Calculated results with some random noise added

compound; symmetry; system; theory; pair binding energy (N_O¹⁻ + V_O⁰ → (N_O–V_O)¹⁻, positive if bound) [eV]
monoclinic HfO2; #14; vacancy–nitrogen defect pair (VO–NO); approximate HSE06; 0.8